Pb24AuV7O48 (No. 2); ML-DFT-r2SCAN; maximum atomic magnetic moment μ_max 0.5 μ_B
Tl2SF5 (No. 62); ML-r²SCAN+U; phonon contribution to the Helmholtz free energy (T = 200 K) 8 meV atom⁻¹
BaTl2TiS4 (No. 23); ML-DFT-r2SCAN; DOS effective mass md* of the conduction band 4 m_0
Na2CoPdBr6 (No. 1); ML-r²SCAN+U shifted to the HSE06 gap; photon energy at which the direct absorption coefficient reaches 1 μm⁻¹ 1.9 eV